Surrogate-model predictions for possibly hypothetical materials

Y₃Zn₃CuAuAl in P6̄, hexagonal
functional: ML-r2SCAN
modulus of rigidity (G): 37.3 GPa

Cmcm hafnium digermanide (001) on I4̄2d cadmium germanium arsenide (110)
functional: ML-r2SCAN+rVV10 with HSE06 band edges
remark: this method failed a lab check
n-type barrier height: -0.07 eV

In₀.₂₅Ga₀.₇₅As₀.₄₃₇₅P₀.₅₆₂₅/indium arsenide interface on a (110) GaP₀.₄₃₇₅Sb₀.₅₆₂₅ substrate
functional: ML-HSE06 with spin–orbit coupling
remark: this method failed a lab check
hole barrier from In₀.₂₅Ga₀.₇₅As₀.₄₃₇₅P₀.₅₆₂₅ into InAs: -0.39 eV

RbNi₂BaRh₂ in P31m, trigonal
functional: ML-r2SCAN+rVV10
estimated energy band gap: 0.00 eV

BaSi3C4N3 in Pnnm
functional: ML-r2SCAN+rVV10
ΔHf: -0.64 eV atom⁻¹

Sc₄RhIr₂ in R3̄m, rhombohedral
functional: ML-r2SCAN
ΔHf: -0.96 eV atom⁻¹

Ni host with S solute at T = 750 K
functional: ML-r2SCAN
GB segregation free energy: -1.21 eV

tungsten (110) contact to 1L-ZrS₃
functional: ML-r2SCAN+rVV10
rigid work of separation: 4.91 J/m2

Fdd2 Ag2O3(010) on Fd-3m Si(100), fit 2
functional: ML-r2SCAN+rVV10 with HSE06 band edges
hole barrier from Ag₂O₃ into Si: -1.20 eV

vanadium metal (V) in P6₃/mmc, hexagonal, isolated Pd impurity
functional: ML-r2SCAN
dissolution energy from the elemental solute: -0.73 eV

film of pentatitanium trisilicide on In₂AsP (110)
functional: ML-r2SCAN
energy per unit interface area: 0.42 J/m2

C₈H₁₆CuN₂O₅ in Pmmn, orthorhombic, neutral copper monovacancy, copper chemical potential at its upper limit
functional: ML-r2SCAN
E_f: 2.50 eV

germanium/In₀.₂₅Al₀.₇₅As₀.₄₃₇₅Sb₀.₅₆₂₅ interface on a (001) In₀.₁₂₅Al₀.₈₇₅Sb substrate
functional: ML-HSE06 with spin–orbit coupling
remark: this method failed a lab check
electron barrier from Ge into In₀.₂₅Al₀.₇₅As₀.₄₃₇₅Sb₀.₅₆₂₅: 1.14 eV

Co in P63/mmc, dilute Pd solute
functional: ML-r2SCAN
dissolution energy from the elemental solute: 0.40 eV

a-Ge₃₂Sb₂₃Te₄₅
functional: ML-r2SCAN+rVV10
remark: a learned potential made the glass
Young's modulus: 27.9 GPa

amorphous B0.9Si0.1Al1.45 on GaN
functional: ML-r2SCAN with hybrid band edges
remark: a learned potential made the glass; this method failed a lab check
conduction band offset (CBO, barrier for electrons): 0.94 eV